Machine-learning estimates, not calculations

wurtzite GaN, 1NN complex of C substituting for Ga with a single Se atom replacing N by ML-predicted HSE06 → binding energy of the complex formed via C_Ga(+1) + Se_N(+1) + e⁻ → C_Ga–Se_N(+1) 1.16 eV